Q: What does ML-r2SCAN+rVV10 with HSE06 band edges give for a Sn-for-Ca substitution in Ca5RaTe6 (space group #12) (in the growth that favours it most) (remark: further charges may be stable)?
A: The defect formation energy at mid-gap is 0.6 eV.

Task: estimate the ML-r2SCAN+rVV10 with HSE06 band edges result for the body-centered cubic Mo (110)/rhombohedral SrZrN2 (10-14) interface, lattice match 2 (remark: this method failed a lab check).
Answer: electron barrier height -0.2 eV

Task: estimate the ML-r2SCAN meta-GGA result for a neutral missing Ga atom in Co7Ga16Ti4Sc3Hf6 (space group #1) (Ga-rich).
Answer: ΔE_f 1.8 eV

Task: estimate the ML-r2SCAN meta-GGA result for TaY2P7S14 (space group #2).
Answer: E_form -0.7 eV atom⁻¹

Task: estimate the ML-HSE06 + SOC result for the In0.1875Al0.5Ga0.3125Sb–AlGaSb (Al content 12.5%) heterointerface grown on GaSb(110) (remark: this method failed a lab check).
Answer: conduction band offset E_c(Al0.125Ga0.875Sb) − E_c(In0.1875Al0.5Ga0.3125Sb) -0.3 eV

Task: estimate the ML-r2SCAN meta-GGA result for Rh3Ba4Ge (space group #25).
Answer: K_0 33 GPa

Q: What does ML-r2SCAN meta-GGA give for the dilute limit of Sr doping in Fe (space group #194)?
A: The enthalpy of solution from the pure element is 4.6 eV.

Q: What does ML-r2SCAN meta-GGA give for Sc6AgSi2S14 (space group P1)?
A: The predicted VBM–CBM gap is 0.1 eV.

Q: What does ML-HSE06 + SOC give for InAs/Al0.125Ga0.875As0.5625Sb0.4375 on InP(001) (remark: this method failed a lab check)?
A: The valence band offset E_v(InAs) − E_v(Al0.125Ga0.875As0.5625Sb0.4375) is -0.2 eV.

Task: estimate the ML-r2SCAN meta-GGA result for Ti3BZn2 (space group #164).
Answer: E_form -0.4 eV atom⁻¹

Q: What does an ML model of a dielectric-dependent hybrid + SOC give for the BiGaO3–KNbO3 heterointerface grown on SrSnO3(001) (remark: this method failed a lab check)?
A: The conduction band offset E_c(KNbO3) − E_c(BiGaO3) is -0.7 eV.

Q: What does ML-HSE06 hybrid DFT give for the (102) surface of LiCuMgSnSe4 (space group I-4) (from the bulk band edges)?
A: The IP is 6.1 eV.

Q: What does ML-r2SCAN meta-GGA give for the (110) face of Ga2Ru2La7 (space group #44)?
A: The surface energy σ is 0.8 J m⁻².

Task: estimate the ML-HSE06 + SOC result for the AlGaSb (Al content 43.75%)–In0.1875Al0.25Ga0.5625As0.3125Sb0.6875 heterointerface grown on InAs(001) (remark: this method failed a lab check).
Answer: conduction band offset E_c(In0.1875Al0.25Ga0.5625As0.3125Sb0.6875) − E_c(Al0.4375Ga0.5625Sb) -0.5 eV

Q: What does ML-HSE06 hybrid DFT give for C6H14Cl6Br2Pt (space group #166)?
A: The predicted VBM–CBM gap is 3.3 eV.

Q: What does ML-r2SCAN+rVV10 give for the (010) surface of NbGaSi (space group Cmcm)?
A: The surface energy σ is 1.8 J m⁻².